Rough figures, taken from calculations and perturbed at random

approximate DFT (r2SCAN) predicts that vacancy-assisted diffusion of substitutional Mg on Ta sites in rock-salt TaC (Fm-3m, #225) (remark: The lowest form has the vacancy as far from the guest as the definition allows, so they may repel, and be kept together only by the definition) has a migration barrier (in all three dimensions) of 5.46 eV.

approximate DFT (r2SCAN) predicts that Mnᵢ diffusion in 3C-SiC (F-43m, #216) (charge state +1) (remark: At the highest saddle the closed shell isn't the lowest electronic state; If the spin changes on the way, to 4 unpaired electrons, the barrier in r2SCAN could be as low as 2.45 eV; If the spin changes on the way, to 4 unpaired electrons, the barrier in HSE06 could be as low as 2.24 eV; If the spin changes on the way, to 2 unpaired electrons, the barrier in r2SCAN in the smaller cell could be as low as 3.25 eV) has a migration barrier (in all three dimensions) of 3.88 eV.

approximate DFT (r2SCAN) gives Clᵢ diffusion in α-quartz GeO₂ (P3₁21, #152) (charge state -1) a migration barrier (along [0 0 1]) of 0.05 eV.

approximate DFT (r2SCAN) gives Bᵢ diffusion in orthorhombic YF₃ (Pnma, #62) (charge state -1, unpaired electrons: 2) (remark: In HSE06 the form with 0 unpaired electrons is 0.13 eV lower, and its own barrier is 1.29 eV) a migration barrier (within the (1 0 0) plane) of 0.8 eV.

approximate DFT (r2SCAN) gives Brᵢ diffusion in zinc-blende GaAs (F-43m, #216) (charge state -1) a migration barrier (in all three dimensions) of 0.65 eV.

approximate hybrid DFT (HSE06) gives Agᵢ diffusion in α-quartz SiO₂ (P3₂21, #154) (charge state +1) a migration barrier (along [0 0 1]) of 0.01 eV.

approximate hybrid DFT (HSE06) gives Asᵢ diffusion in rhombohedral LiTaO₃ (R3c, #161) (charge state +5) (remark: The lowest form's or the saddle's largest moves, in the smaller cell and then in HSE06, add up to over 0.8 Å, so HSE06's value is less sure) a migration barrier (in all three dimensions) of 2.45 eV.

approximate DFT (r2SCAN) gives Ruᵢ diffusion in rhombohedral YOF (R-3m, #166) (charge state +2) (remark: r2SCAN's barrier changed by +0.42 eV from the smaller supercell to the larger, so it may not be converged in the cell's size; In r2SCAN the search met a form with two or more host atoms on other elements' sites, 3.0 eV under the path's top; If the spin changes on the way, to 2 unpaired electrons, the barrier in r2SCAN could be as low as 4.18 eV; If the spin changes on the way, to 2 unpaired electrons, the barrier in HSE06 could be as low as 4.18 eV) a migration barrier (within the (0 0 1) plane) of 4.88 eV.

approximate hybrid DFT (HSE06) gives vacancy-assisted diffusion of substitutional C on O sites in polar orthorhombic HfO₂ (Pca2₁, #29) (charge state 0) a migration barrier (along [0 0 1]) of 1.04 eV.

approximate hybrid DFT (HSE06) predicts that Mo migration by the interstitial mechanism in ZrO2 (P21/c) (monoclinic, charge +2, unpaired electrons: 2) (remark: In HSE06 the form with 0 unpaired electrons is 0.13 eV lower, and its own barrier is 3.35 eV) has a migration barrier (along [1 0 1]) of 2.67 eV.

approximate DFT (r2SCAN) predicts that Mg migration by the interstitial mechanism in ZnSe (F-43m) (zinc-blende, charge +2) has a migration barrier (in all three dimensions) of 1 eV.

approximate DFT (r2SCAN) gives F migration by the vacancy mechanism in LaAlO3 (R-3c) (rhombohedral, on O's site, paired with a vacancy of O, charge +1) (remark: At the highest saddle the closed shell isn't the lowest electronic state) a migration barrier (in all three dimensions) of 3.06 eV.